Learned estimates of DFT results for known or invented materials (not calculations)

When the tetragonal TeO2 (110)/cubic RuSi (110) heterointerface is calculated with ML-r²SCAN+rVV10 with HSE06 band edges, the valence offset (film less substrate) is -2.08 eV.